Estimates from a network trained on simulations for real and hypothetical materials (not calculations)

- Ba2AuZn7 (P-4m2), (110) slab: ML-r2SCAN+rVV10 specific surface energy 0.87 J/m^2
- Ba12Mg4As6SeS3N2 (I-42d), (110) slab: ML-r2SCAN+rVV10 specific surface energy 0.70 J/m^2
- Ca4SnS5 (C2/c), (11-1) slab: ML-r2SCAN specific surface energy 0.45 J/m^2
- germanium tetrafluoride (GeF4) (I-43m), (411) slab: ML-r2SCAN+rVV10 specific surface energy 0.09 J/m^2
- Ti3CN (Fdd2), (010) surface: ML-r2SCAN specific surface energy 2.46 J/m^2
- AlGaSbN (P2_1), (100) slab: ML-r2SCAN+rVV10 specific surface energy 0.81 J/m^2
- Er3Cu4Si4 (Immm), (100) slab: ML-r2SCAN specific surface energy 1.85 J/m^2
- Rb3Ac(AsO4)2 (P-3m1), (01-13) slab: ML-r2SCAN specific surface energy 0.47 J/m^2
- MgTi2Se3 (P63/mmc), (10-11) surface: ML-r2SCAN+rVV10 specific surface energy 0.90 J/m^2
- Mg2GeSiN4 (I-4), (110) surface: ML-r2SCAN+rVV10 specific surface energy 2.44 J/m^2
- Sr2GaNbO6 (Fm-3m), (100) slab: ML-r2SCAN specific surface energy 1.28 J/m^2
- Sc2Pt16Ge (R3m), (01-11) surface: ML-r2SCAN specific surface energy 1.66 J/m^2
- CaPd3O7 (R-3), (10-11) slab: ML-r2SCAN specific surface energy 1.24 J/m^2
- ThSnS3 (Pnma), (112) slab: ML-r2SCAN+rVV10 specific surface energy 0.54 J/m^2
- CaCuSe2 (P21/c), (111) surface: ML-r2SCAN specific surface energy 0.40 J/m^2
- Mg8Ta3GaN5 (P-3m1), (01-11) slab: ML-r2SCAN specific surface energy 1.14 J/m^2